{"compound": "CrGaO4F", "space_group": "C2/m, no. 12", "method": "ML-DFT (r2SCAN)", "electronic dielectric constant": 3.4}
{"compound": "C6H20N4Si", "space_group": "P-1, no. 2", "method": "ML-hybrid DFT (HSE06)", "electronic dielectric constant": 2.5}
{"compound": "Na2SO4-III", "method": "ML-DFT (r2SCAN)", "electronic dielectric constant": 2.2}
{"compound": "Cs2Te2", "space_group": "P-1, no. 2", "method": "ML-DFT (r2SCAN)", "electronic part of the relative permittivity at the r²SCAN level": 4.5}
{"compound": "BaCdGe2O6", "space_group": "Amm2, no. 38", "method": "ML-hybrid DFT (HSE06)", "electronic dielectric constant": 3.2}
{"compound": "LiCuTiF6", "space_group": "P321, no. 150", "method": "ML-DFT (r2SCAN)", "electronic part of the relative permittivity at the r²SCAN level": 4.4}
{"compound": "Mg3CdSe2S2", "space_group": "R-3m, no. 166", "method": "ML-hybrid DFT (HSE06)", "electronic dielectric constant": 5.9}
{"compound": "CaSO4", "space_group": "Cmce, no. 64", "method": "ML-DFT (r2SCAN)", "electronic dielectric constant": 2.6}
{"compound": "GaTaO4", "space_group": "Pnma, no. 62", "method": "ML-hybrid DFT (HSE06)", "electronic dielectric constant": 4.0}
{"compound": "KBaLaSiO5", "space_group": "Ima2, no. 46", "method": "ML-hybrid DFT (HSE06)", "electronic dielectric constant": 3.1}
{"compound": "La2Ga4O9", "space_group": "Pbam, no. 55", "method": "ML-r²SCAN and r²SCAN+rVV10", "electronic dielectric constant": 3.8}
{"compound": "SrP4O9", "space_group": "P4/n, no. 85", "method": "ML-hybrid DFT (HSE06)", "electronic dielectric constant": 2.7}